A fitted model's guesses for possibly hypothetical materials.

ML-r2SCAN+U and HSE06 gives Cr$_3$H$_3$SiCO$_6$ (P-3) an ionic dielectric constant ε$_{ion}$ of 2.50.
ML-r2SCAN and r2SCAN+rVV10 gives Zn$_3$Te$_2$S (Cc) an ionic dielectric constant ε$_{ion}$ of 2.89.
ML-r2SCAN+U and HSE06 predicts that Mg$_7$Mn$_4$O$_{15}$ (P2$_1$/c) has an ionic dielectric constant ε$_{ion}$ of 7.8.
ML-r2SCAN+U and HSE06 gives Sr$_3$AlC$_2$O$_9$ (C2) an ionic dielectric constant ε$_{ion}$ of 8.4.
ML-r2SCAN meta-GGA predicts that K2SnO3 (Cmc21) has an ionic dielectric constant ε$_{ion}$ of 4.6.
ML-r2SCAN meta-GGA predicts that Na$_2$Se$_5$ (P3) has an ionic dielectric constant ε$_{ion}$ of 4.14.
ML-r2SCAN meta-GGA gives LiSi$_3$GeAsOs$_2$ (P-1) an ionic dielectric constant ε$_{ion}$ of 17.4.
ML-r2SCAN+U and HSE06 gives BaRa$_2$Nb$_6$Ni$_6$O$_{24}$ (Cc) an ionic dielectric constant ε$_{ion}$ of 19.0.
ML-r2SCAN+U and HSE06 gives Sr$_3$LaPtCrO$_8$ (Amm2) an ionic dielectric constant ε$_{ion}$ of 13.1.
ML-r2SCAN meta-GGA predicts that YLiOSe (P4/nmm) has an ionic dielectric constant ε$_{ion}$ of 10.1.
ML-r2SCAN meta-GGA predicts that SrUO4 (Pbcm) has an ionic dielectric constant ε$_{ion}$ of 12.2.
ML-r2SCAN+U and HSE06 gives FeZrF$_6$ (R-3) an ionic dielectric constant ε$_{ion}$ of 4.06.
ML-PBEsol+U gives LiNdW$_2$O$_8$ (I-4) an ionic dielectric constant ε$_{ion}$ of 8.4.
ML-r2SCAN and r2SCAN+rVV10 gives In4Se3S3 (I-4m2) an ionic dielectric constant ε$_{ion}$ of 5.0.
ML-r2SCAN and r2SCAN+rVV10 predicts that ZnIn$_2$Te$_2$Se$_2$ (C2) has an ionic dielectric constant ε$_{ion}$ of 3.24.
ML-r2SCAN meta-GGA predicts that BaSbAsO$_6$ (P312) has an ionic dielectric constant ε$_{ion}$ of 6.5.
ML-r2SCAN meta-GGA gives CaSi$_5$O$_{11}$ (P2$_1$/c) an ionic dielectric constant ε$_{ion}$ of 3.23.
ML-r2SCAN meta-GGA predicts that LiScSnS$_4$ (Imma) has an ionic dielectric constant ε$_{ion}$ of 7.9.
ML-r2SCAN meta-GGA gives Li$_2$BaI$_4$ (I-42d) an ionic dielectric constant ε$_{ion}$ of 4.7.
ML-r2SCAN meta-GGA predicts that KNaMgO$_2$ (C2/c) has an ionic dielectric constant ε$_{ion}$ of 7.3.
ML-r2SCAN+U and HSE06 gives CrV3O6 (P1) an ionic dielectric constant ε$_{ion}$ of 8.7.
ML-r2SCAN and r2SCAN+rVV10 gives NbTeSe2 (P1) an ionic dielectric constant ε$_{ion}$ of 2.77.
ML-r2SCAN and r2SCAN+rVV10 gives Ca3Te2Se (P-3m1) an ionic dielectric constant ε$_{ion}$ of 5.5.
ML-r2SCAN+U and HSE06 gives Tl2CoF4 (C2/m) an ionic dielectric constant ε$_{ion}$ of 15.4.